Surrogate-model predictions

{"compound": "Pm-3m HfRu(110) on R-3m Bi(01-15)", "method": "ML-estimated r²SCAN+rVV10", "work of separation [J/m²]": 1.98}
{"compound": "Ti3InN(100) (Pm-3m)/NaCl(100) (Fm-3m) interface", "method": "ML-estimated r²SCAN+rVV10", "remark": "this method failed a lab check: work of separation", "work of separation [J/m²]": 0.34}
{"compound": "Ta(100) (Im-3m)/Nb4N5(100) (I4/m) interface", "method": "ML-estimated r²SCAN+rVV10", "work of separation [J/m²]": 3.59}
{"compound": "Rh(001) on TiAl-ended Ti3AlN(111) (antiperovskite structure)", "method": "ML-estimated r²SCAN+rVV10", "remark": "this method has passed no lab check, and failed one on pairs that react", "work of separation [J/m²]": 6.14}
{"compound": "HgIn(10-14) (R-3m)/Gd3BiO3(001) (C2/m) interface", "method": "ML-estimated r²SCAN+rVV10", "remark": "this method failed a lab check: work of separation", "work of separation [J/m²]": 0.91}
{"compound": "CoSi2(110) (Fm-3m)/Ti2GaC(10-10) (P63/mmc) interface", "method": "ML-estimated r²SCAN+rVV10", "work of separation [J/m²]": 2.15}
{"compound": "Ti2AlC(0001) (P63/mmc)/ZrSi(111) (Cmcm) interface", "method": "ML-estimated r²SCAN+rVV10", "work of separation [J/m²]": 3.74}
{"compound": "Mo5Ge3(101) (I4/mcm)/Ir(111) (Fm-3m) interface", "method": "ML-estimated r²SCAN+rVV10", "work of separation [J/m²]": 4.55}